Machine-learning estimates, not calculations

AlN, Ga dopant on an Al site adjacent to a Na dopant on an Al site by ML-estimated hybrid DFT (HSE06) (remark: shallow levels aren't counted) -> trap level Et − Ev (−/2−) 1.77 eV
HfO2 (Pca21), F dopant on an O site adjacent to a Lu dopant on a Hf site by ML-predicted hybrid DFT (HSE06) (remark: shallow levels aren't counted) -> trap level Et − Ev (+/0) 0.4 eV
tungstenite (WS2) (P63/mmc), Ca dopant on a W site adjacent to a Si dopant on a W site by ML-hybrid DFT (HSE06) (remark: shallow levels aren't counted) -> trap level Et − Ev (−/2−) 0.69 eV
alpha-Al2O3 (R-3c), Cl on O's site next to interstitial Fe by estimated hybrid DFT (HSE06) (remark: shallow levels aren't counted) -> trap level Et − Ev (+/−) 7.57 eV
GaN, C dopant on a Ga site adjacent to a Co interstitial defect by ML-predicted hybrid DFT (HSE06) (remark: shallow levels aren't counted) -> trap level Et − Ev (+/0) 2.86 eV
sinoite (Si2N2O), C dopant on a N site adjacent to a Cd dopant on a Si site by ML-estimated hybrid DFT (HSE06) (remark: shallow levels aren't counted) -> trap level Et − Ev (2−/3−) 4.42 eV
4H-SiC (P63mc), Be dopant on a Si site adjacent to an In dopant on a Si site by surrogate hybrid DFT (HSE06) (remark: shallow levels aren't counted) -> trap level Et − Ev (2−/3−) 1.82 eV
beta-Ga2O3 (C2/m), Mo dopant on a Ga site adjacent to a K interstitial defect by ML-predicted hybrid DFT (HSE06) (remark: shallow levels aren't counted) -> trap level Et − Ev (3+/2+) 1.69 eV